Calculated results with some random noise added

[approximate HSE06] monoclinic ZrO2 [P21/c], Ta_Zr substitution beside N replacing an O atom: fixed-charge binding energy for N_O(-1) + Ta_Zr(+1) → N_O–Ta_Zr(0) = 0.28 eV
[approximate HSE06] wurtzite GaN, nearest-neighbor pair of a vacant nitrogen site and a vacancy on the gallium site: charge-conserving binding energy for v_Ga(+1) + v_N(+2) → v_Ga–v_N(+3) = 1.75 eV